These calculated values have been blurred a little, so none is exact.

Approximate r²SCAN+rVV10 with HSE06 band edges predicts the electron barrier for CuAl2 (101)/CuBSe2 (110) (remark: this method failed a lab check: a barrier's change between two metals on one substrate) to be about 1.40 eV.
The short answer is that the approximate DFT-HSE06 segregation energy (from the interior of Si) for interstitial Cl at the Si/Si0.75Ge0.25(001) interface (1.66 x 10^14 cm^-2) (remark: the alloy is an ordered stand-in) is -0.03 eV.
Approximate DFT-HSE06 | a Ta–Ge defect pair (Ta_Zr–Ge_Zr) in monoclinic zirconium oxide | metastable transition level above valence band (+1/0) | 3.60 eV
Note that the approximate DFT-r2SCAN migration barrier (in all three dimensions) for Ge-vacancy-assisted migration of Ge-site B in diamond-cubic germanium (-1 charge state) (remark: At the lowest form or the saddle a carrier is only weakly bound, and spreads over much of the supercell) is 2.39 eV.
Q: What is the approximate r²SCAN (VASP, relaxed) segregation energy from the bulk for S for Si in the film (site 12, with 7 Ti as neighbours) at a contact of amorphous Ti0.50Si0.50 on Si, sample 13? A: -2.5 eV.
What does approximate r²SCAN with HSE06 band edges give for the hole barrier of the diamond (111)/Hf3Rh5 interface (remark: this method failed its lab check)? about 1.2 eV.
The approximate DFT-r2SCAN functional places the metastable transition level above valence band (+1/0) for a vacant Te site in cubic zinc telluride (remark: v_Te can rearrange into a lower defect) at about 0.38 eV.
Applied to interstitial C next to interstitial C in 4H-SiC (P63mc), approximate DFT-HSE06 gives the transition level above valence band (+2/+1) as 0.47 eV.
For the Si (100)/Zr2Si interface, with interfacial N (remark: this method failed its lab check), the approximate r²SCAN with HSE06 band edges electron barrier is 0.33 eV.
The approximate PBE0 prediction for the transition level above valence band (0/-2) of a Si–C defect pair (Si_B–C_N) in h-boron nitride (remark: C_N–Si_B(-2) may not be converged) is about 4.86 eV.
What does approximate DFT-HSE06 give for the transition level below conduction band (+4/+3) of a vacancy–F defect pair (Va_C–F_C) in 4H-carborundum (remark: at or just beyond a band edge in HSE06)? about 3.94 eV.
Property: shift of the electron barrier; system: the a-Ti0.50Si0.50/Si contact with Si-site P in the film (wide sample #6, site #24, neighbors 7 × Ti, 2 × Si); approximate r²SCAN (Ansatz, unrelaxed, k points: 3) value: -0.1 eV.
We consider a P–Al defect pair (P_N–Al_Ga) in wurtzite gallium(III) nitride (No. 186), for which the approximate DFT-HSE06 binding energy (positive if they attract) (between neutral defects) is about -0.3 eV.
